Neural-network predictions for real and hypothetical materials.

We ran an ML model of a dielectric-dependent hybrid + SOC on the junction between K$_{0.5}$Na$_{0.5}$TaO$_3$ and BiAlO$_3$, coherently strained to (001)-oriented Ca$_{0.5}$Pb$_{0.5}$Zr$_{0.5}$Ge$_{0.5}$O$_3$ (remark: this method failed a lab check) and found that its ΔE$_v$ (K$_{0.5}$Na$_{0.5}$TaO$_3$ relative to BiAlO$_3$) is -0.66 eV.